| crystal | symmetry | system | method | remark | ε(0/1+) − E<sub>v</sub> [eV] |
|---|---|---|---|---|---|
| Br(N<sub>3</sub>)<sub>2</sub> | P2<sub>1</sub>/c, no. 14 | nitrogen vacancy (V<sub>N</sub>) | ML-DD-RSH-CAM | further charges may be stable | 2.67 |